Q: What does ML-r2SCAN with hybrid band edges give for the interface between amorphous Dy0.7Ta0.3O1.8 and GaN (remark: a learned potential made the glass; this method failed a lab check; 4f levels left out)?
A: The conduction band offset Ec(Dy0.7Ta0.3O1.8) − Ec(GaN) is 1.6 eV.

Q: What does ML-r2SCAN+rVV10 give for the Zn(0001)–V-terminated V2AlC(0001) interface (remark: this method failed a lab check)?
A: The interfacial work of separation is 3.5 J/m2.

Q: What does ML-r²SCAN give for Al2GeSb3 (P-4m2)?
A: The plasma frequency ωp is 3.0 eV.

Task: estimate the ML-r2SCAN+D4 result for GeHfS (C2/m).
Answer: compression modulus 102 GPa

Task: estimate the ML-r2SCAN+rVV10 result for CsKZnCl4 (P2_1/m).
Answer: formation energy -2.0 eV per atom

Q: What does ML-r2SCAN with HSE06 band edges give for a N-for-O substitution (NO) in zinc metagermanate (R-3) (remark: further charges may be stable)?
A: The (+/0) CTL above the VBM is 1.2 eV.

Q: What does ML-r2SCAN+rVV10, from the Fermi surface give for Y4P3S (Cmmm)?
A: The average plasma frequency is 4.1 eV.

Q: What does ML-r²SCAN give for the ZnGa2TiO6 (0001) surface (P6_3mc) (from the bulk band edges)?
A: The valence band maximum below the vacuum level is 6.6 eV.

Q: What does ML-r²SCAN give for ScZrCuGa (F-43m)?
A: The predicted Eg is 0.0 eV.

Task: estimate the ML-r²SCAN result for Al5ScAu6 (P2/c).
Answer: shear modulus μ 33 GPa

Task: estimate the ML-r2SCAN with hybrid band edges result for amorphous B1O1.29N0.14 on monolayer WSe2 (remark: a learned potential made the glass; this method failed a lab check).
Answer: conduction band offset Ec(B1O1.29N0.14) − Ec(WSe2) 2.7 eV

Q: What does ML-r2SCAN+rVV10 give for Zn0.3Te0.4S0.3 glass (remark: a learned potential made the glass)?
A: The Young's modulus E is 29 GPa.